Machine-learning estimates, not calculations

1. HfZrO4 (Pc), substitutional Sr on the Hf site adjacent to one Li atom in place of a host Hf atom, an ordered alloy: ML-HSE06 (remark: shallow levels aren't counted) -1/-3 level, VBM-referenced 1.65 eV